According to ML-r2SCAN + spin-orbit coupling, Zr8SnPbN12 (P-1) has a spin-splitting parameter α of the valence band of 0.0000 eV Å.